- Mg5Si3 [P6_3/mcm, hexagonal]: ML-r²SCAN phonon-limited resistivity at 300 K 56 μΩ cm
- MoRu6In5 [Cmmm, orthorhombic]: ML-r²SCAN phonon-limited resistivity at 300 K 28.0 μΩ cm
- Zr4Zn2Te [C2/m, monoclinic]: ML-GGA-PBEsol phonon-limited resistivity at 300 K 73 μΩ cm
- Ti7NbSi2O7 [Pnma, orthorhombic]: ML-r²SCAN phonon-limited resistivity at 300 K 87 μΩ cm
- W5Al3 [Cmmm]: ML-GGA-PBEsol phonon-limited resistivity at 300 K 27.5 μΩ cm
- Ti3Pd4Si [P4/mmm]: ML-r²SCAN phonon-limited resistivity at 300 K 48 μΩ cm
- Y6GeN2 [P42/mnm]: ML-r²SCAN phonon-limited resistivity at 300 K 96 μΩ cm
- Zr2AlSi4 [Cmcm, orthorhombic]: ML-r²SCAN phonon-limited resistivity at 300 K 25.2 μΩ cm
- ZrFe4Al8 [I4/mmm, tetragonal]: ML-GGA-PBEsol phonon-limited resistivity at 300 K 25.1 μΩ cm
- TiNi3 [Pm-3m, cubic]: ML-PBEsol with spin–orbit coupling phonon-limited resistivity at 300 K 14.9 μΩ cm
- TeCu3As2 [C2/m, monoclinic]: ML-r²SCAN phonon-limited resistivity at 300 K 47 μΩ cm
- La6Gd3Hf2ZrO3 [P4mm, tetragonal]: ML-GGA-PBEsol phonon-limited resistivity at 300 K 72 μΩ cm
- Y2Lu2Ga3Fe [P6_3/mmc, hexagonal]: ML-PBEsol with spin–orbit coupling phonon-limited resistivity at 300 K 115 μΩ cm
- AlNiCuSi2 [P4/nmm, tetragonal]: ML-r²SCAN phonon-limited resistivity at 300 K 11.9 μΩ cm
- Zr3Fe4Si2 [P-62m]: ML-GGA-PBEsol phonon-limited resistivity at 300 K 100 μΩ cm
- Hf6C5 [C2/m, monoclinic]: ML-r²SCAN phonon-limited resistivity at 300 K 17.2 μΩ cm
- KPd3Tl2 [P6/mmm]: ML-PBEsol with spin–orbit coupling phonon-limited resistivity at 300 K 15.4 μΩ cm
- ordered Hf0.25Zr0.75N [P-3m1, trigonal]: ML-PBEsol with spin–orbit coupling phonon-limited resistivity at 300 K 24.9 μΩ cm
- Mo4Ta2C [Fd-3m, cubic]: ML-r²SCAN phonon-limited resistivity at 300 K 25.3 μΩ cm
- Mg3Ti [P6_3cm, hexagonal]: ML-r²SCAN phonon-limited resistivity at 300 K 44.1 μΩ cm
- W3Fe2Si3 [P6_3/mcm, hexagonal]: ML-r²SCAN phonon-limited resistivity at 300 K 110 μΩ cm
- Y6Sc3Al3Ag3Au2 [P6_3/mmc, hexagonal]: ML-r²SCAN phonon-limited resistivity at 300 K 152 μΩ cm
- ScTiS [P4/nmm, tetragonal]: ML-PBEsol with spin–orbit coupling phonon-limited resistivity at 300 K 40.1 μΩ cm
- Lu5In5Ge3C4 [P6_3/mcm, hexagonal]: ML-r²SCAN phonon-limited resistivity at 300 K 37.1 μΩ cm